Machine-learning estimates, not calculations

With ML-predicted HSE, we obtain for Ga on O's site next to La on Hf's site in HfZrO4 (Pc) (an ordered alloy) a binding energy (positive if they attract) (Ga_O(0) + La_Hf(-1) → Ga_O–La_Hf(-1)) of 0.52 eV.
With estimated HSE, we obtain for a Mg–Mn defect pair (Mg_{Sn}–Mn_{Sn}) in rutile SnO2 a binding energy (positive if they attract) (between neutral defects) of 1.45 eV.
Calculations on Al on Si's site next to Cu on Si's site in alpha-quartz SiO2 (P3221) with ML-predicted HSE yield a binding energy (positive if they attract) (Al_Si(-1) + Cu_Si(-1) → Al_Si–Cu_Si(-2)) of -0.19 eV.
Calculations on a Sn–N defect pair (Sn_{Cd}–N_{i}) in CdTe with estimated HSE yield a binding energy (positive if they attract) (Sn_Cd(0) + N_i(-1) → Sn_Cd–N_i(-1)) of 0.41 eV.
Calculations on a C–Ni defect pair (C_{As}–Ni_{i}) in GaAs with ML-estimated HSE yield a binding energy (positive if they attract) (C_As(-1) + Ni_i(+2) → C_As–Ni_i(+1)) of 0.75 eV.
Calculations on a Mn–N defect pair (Mn_{Hf}–N_{i}) in monoclinic HfO2 with ML-predicted HSE yield a binding energy (positive if they attract) (Mn_Hf(-2) + N_i(-3) → Mn_Hf–N_i(-5)) of -1.05 eV.
Calculations on Cl on S's site next to interstitial Mn in 2H-MoS2 (P63/mmc) with ML-estimated HSE yield a binding energy (positive if they attract) (between neutral defects) of 0.59 eV.
Calculations on Ga on Zn's site next to Mg on Zn's site in wurtzite ZnO (P63mc) with estimated HSE yield a binding energy (positive if they attract) (between neutral defects) of -0.02 eV.
With ML-predicted HSE, we obtain for Ga on Si's site next to Te on C's site in 4H-SiC (P63mc) a binding energy (positive if they attract) (Ga_Si(-1) + Te_C(+2) → Ga_Si–Te_C(+1)) of 1.33 eV.
With estimated HSE, we obtain for C on Ga's site next to interstitial Na in zinc-blende GaSb (F-43m) a binding energy (positive if they attract) (C_Ga(-1) + Na_i(+1) → C_Ga–Na_i(0)) of 0.62 eV.
With ML-HSE, we obtain for a N–N defect pair (N_{O}–N_{i}) in anatase TiO2 (I4_1/amd, tetragonal) a binding energy (positive if they attract) (Fermi level at mid-gap) of 0.47 eV.
Calculations on a Hf–O defect pair (Hf_{B}–O_{N}) in hexagonal BN with estimated HSE yield a binding energy (positive if they attract) (Hf_B(-1) + O_N(-1) → Hf_B–O_N(-2)) of 2.87 eV.
With ML-HSE, we obtain for a Mn–O defect pair (Mn_{Ga}–O_{i}) in GaN a binding energy (positive if they attract) (Mn_Ga(0) + O_i(0) → Mn_Ga–O_i(0)) of 0.94 eV.
With ML-estimated HSE, we obtain for a Be–W defect pair (Be_{In}–W_{In}) in monoclinic InGaZnO4 (P2/m, monoclinic) (compositionally ordered alloy) a binding energy (positive if they attract) (Be_In(-1) + W_In(+3) → Be_In–W_In(+2)) of 1.36 eV.
Calculations on a vacancy–O defect pair (V_{Al}–O_{i}) in sapphire (Al2O3) with ML-HSE yield a binding energy (positive if they attract) (v_Al(0) + O_i(0) → v_Al–O_i(0)) of 2.57 eV.
Calculations on a N–Cu defect pair (N_{Se}–Cu_{i}) in ZnSe with ML-HSE yield a binding energy (positive if they attract) (between neutral defects) of 3.33 eV.
Calculations on Ti on Al's site next to interstitial Mn in wurtzite AlN (P63mc) with surrogate HSE yield a binding energy (positive if they attract) (Ti_Al(+1) + Mn_i(+3) → Ti_Al–Mn_i(+4)) of -1.52 eV.
Calculations on an In–Nb defect pair (In_{Zr}–Nb_{Zr}) in monoclinic ZrO2 with ML-HSE yield a binding energy (positive if they attract) (In_Zr(-1) + Nb_Zr(+1) → In_Zr–Nb_Zr(0)) of 0.31 eV.
Calculations on a Hf–Be defect pair (Hf_{Zr}–Be_{i}) in tetragonal ZrSiO4 (I4_1/amd, tetragonal) with estimated HSE yield a binding energy (positive if they attract) (Hf_Zr(0) + Be_i(0) → Hf_Zr–Be_i(0)) of 0.26 eV.
Calculations on an Ag–C defect pair (Ag_{Sn}–C_{O}) in alpha-SnO (P4/nmm, tetragonal) with ML-predicted HSE yield a binding energy (positive if they attract) (Ag_Sn(+1) + C_O(+4) → Ag_Sn–C_O(+5)) of 1.98 eV.
Calculations on an As–vacancy defect pair (As_{In}–V_{P}) in InP with ML-estimated HSE yield a binding energy (positive if they attract) (As_In(0) + v_P(+1) → As_In–v_P(+1)) of 1.25 eV.
With ML-estimated HSE, we obtain for an Al–C defect pair (Al_{Y}–C_{i}) in C-type Y2O3 a binding energy (positive if they attract) (Al_Y(0) + C_i(+4) → Al_Y–C_i(+4)) of 1.73 eV.
With estimated HSE, we obtain for an As–Zr defect pair (As_{N}–Zr_{Si}) in β-Si3N4 (P6_3/m, hexagonal) a binding energy (positive if they attract) (between neutral defects) of -0.04 eV.
Calculations on a C–Ge defect pair (C_{i}–Ge_{i}) in quartz-type GeO2 with ML-predicted HSE yield a binding energy (positive if they attract) (C_i(0) + Ge_i(+2) → C_i–Ge_i(+2)) of 1.87 eV.